# Predictions of a model fitted to DFT for known or invented materials (not calculations)

[ML-DFT-r2SCAN] Sr3O2 (space group P-3m1): total magnetic moment per atom = 0.00 μB/atom